Estimates for ideal, clean interfaces

At the ML-r2SCAN+rVV10 level, Pmmn RuB2(110) on Pm-3m Ca3BiN(110) (remark: this method failed a lab check: work of separation) shows a W_sep of 1.41 J/m2.

At the ML-r2SCAN+rVV10 level, PdSi(101) [Pnma] deposited on CaO(100) [Fm-3m] (remark: this method failed a lab check: work of separation) shows a W_sep of 0.74 J/m2.

According to ML-r2SCAN+rVV10, PtGe(011) [Pnma] deposited on Co2MnAl(111) [Fm-3m] has a W_sep of 3.27 J/m2.

At the ML-r2SCAN+rVV10 level, TiIr3(110) [Pm-3m] deposited on NdHg(111) [Pm-3m] shows a W_sep of 3.84 J/m2.

According to ML-r2SCAN+rVV10, Rh(111) [Fm-3m] deposited on CaHI(001) [P4/nmm] (remark: this method failed a lab check: work of separation) has a W_sep of 0.62 J/m2.

At the ML-r2SCAN+rVV10 level, ScPtSb(110) [F-43m] deposited on Ba5Sb4(201) [Cmce] shows a W_sep of 1.43 J/m2.

At the ML-r2SCAN+rVV10 level, I41/a CaMoO4(001) on R-3 ZnTiO3(10-14) shows a W_sep of 0.82 J/m2.

At the ML-r2SCAN+rVV10 level, K2Pt(111) [Fm-3m] deposited on Al4C3(0001) [R-3m] shows a W_sep of 0.46 J/m2.

At the ML-r2SCAN+rVV10 level, the Y(0001)/Pd-terminated delafossite-type PdCoO2(0001) interface (remark: this method has passed no lab check, and failed one on pairs that react) shows a W_sep of 4.99 J/m2.

According to ML-r2SCAN+rVV10, the Tl(0001)/rock salt-type NbN(001) interface (remark: this method has passed no lab check, and failed one on pairs that react) has a W_sep of 1.05 J/m2.

According to ML-r2SCAN+rVV10, LaCuO3(01-12) [R-3c] deposited on Hf3Te2(001) [I4/mmm] has a W_sep of 0.8 J/m2.

According to ML-r2SCAN+rVV10, Ti2InN(0001) [P63/mmc] deposited on PbBr2(100) [Pnma] (remark: this method failed a lab check: work of separation) has a W_sep of 2.02 J/m2.

According to ML-r2SCAN+rVV10, Ti2AlC(0001) [P63/mmc] deposited on InSb(111)B [F-43m] (remark: this method failed a lab check: work of separation) has a W_sep of 3.2 J/m2.

According to ML-r2SCAN+rVV10, Mo2GaC(10-12) [P63/mmc] deposited on TiS2(0001) [P-3m1] (remark: this method failed a lab check: work of separation) has a W_sep of 1.57 J/m2.

At the ML-r2SCAN+rVV10 level, Pt2Si(112) [I4/mmm] deposited on InP(100) [F-43m] (remark: this method failed a lab check: work of separation) shows a W_sep of 2.15 J/m2.

According to ML-r2SCAN+rVV10, P63/mmc La(0001) on R-3c CaCO3(0001) (remark: this method failed a lab check: work of separation) has a W_sep of 0.83 J/m2.